Q: What does ML-r2SCAN meta-GGA give for MgZnGa in C2/m?
A: The maximum phonon frequency is 261 cm⁻¹.